These calculated values have been blurred a little, so none is exact

approximate HSE06 gives the calcium-nitrogen pair (Ca_{Hf}–N_{O}) in monoclinic HfO₂ (space group P2₁/c) a binding energy (positive if they attract) (Ca_Hf(-2) + N_O(-1) → Ca_Hf–N_O(-3)) of -0.57 eV.